## triclinic C16H18Ga3Gd2O18P4 (P-1, No. 2)
ML-r²SCAN+rVV10 results
cohesion energy: 5.22 eV/atom

## hexagonal GePt3 (P6_3cm, No. 185)
ML-DFT (r2SCAN) results
bulk modulus divided by modulus of rigidity: 4.70

## monoclinic TlNbOBr4 (C2, No. 5)
ML-r²SCAN+rVV10 and r²SCAN results
stiffness coefficient c13: 12 GPa

## monoclinic Mg14TaSe38 (C2/m, No. 12), 300 K
ML-r²SCAN+rVV10 results
median group speed of heat-conducting phonon modes: 1.88 km/s